Estimates, from a fitted model

# ML-estimated total thermal conductivity [W m⁻¹ K⁻¹]; ML-estimated Debye temperature θ_D [K]; ML-estimated heat of formation [eV per atom]; ML-estimated shear modulus [gigapascals]
Ba1 N2 Ti1 5.4 380 -1.48 49.1
Na$_2$AgP 1.5 260 -0.38 16.3
Fe$_{0.76}$Co$_{0.19}$O 4.7 450 -1.46 53
NaCdGaTe$_3$ [C2/c] 0.71 150 -0.62 10.7
SrAu$_2$S$_4$ 1.1 190 -0.69 17.8
CsSe 0.69 120 -1.15 6.5
NbCoPb 6.8 300 -0.04 65
Ti$_{1.007}$Te$_{1.7}$Se$_{0.3}$ 4.1 200 -0.84 20.7
SBr$_4$ 1.0 120 -0.13 4.77
CrOCl$_{0.25}$I$_{0.75}$ 4.4 250 -1.61 23.1
Ag$_3$TaS$_{3.96}$Se$_{0.04}$ 0.9 160 -0.54 10.1
Cd$_{0.68}$Sr$_{0.32}$F$_2$ [Fm-3m] 2.1 310 -2.99 29.0
P2PdS6 8 210 -0.31 10.9
TbAlSe$_3$ 1.0 230 -1.61 24.3
Mn3Sn2Se6 1.5 190 -0.63 19.2
Ag$_2$SiS$_3$ 0.27 220 -0.49 15.8
ZnSnP1.48As0.52 3.8 330 -0.29 37.9
Nb0.77Ta0.23S2 9 280 -1.19 31.9
Ag2SiTeSe2 0.23 170 -0.28 12.8
V$_2$P$_{0.86}$S$_{0.14}$C 25 700 -0.74 140
Al$_{0.68}$In$_{0.32}$As [F-43m] 9 330 -0.50 37.6
Bi$_3$Ga$_2$Na$_2$ 4.9 150 -0.28 12.3
Ba$_{0.95}$Ca$_{0.05}$CN$_2$ [Pnma] 3.1 250 -0.87 18.3
YbScSi2O7 4.9 560 -3.51 70
MnSrP2 [I-42d] 4.0 330 -0.86 36.7
Nb$_3$Sb$_4$Te [Cmmm] 9 320 -0.38 71
La$_2$MnIr$_{0.5}$V$_{0.5}$O$_6$ 2.0 370 -2.88 55
RbAg$_2$I$_3$ 0.16 95 -0.78 5.1
SrHBaBiS$_3$ 0.66 200 -1.40 19.3
Ba3In2P4 1.5 240 -0.96 24.6
Mo$_2$C$_{0.9}$N$_{0.1}$ 19 550 -0.13 144
SbTe 1.0 170 -0.12 18.3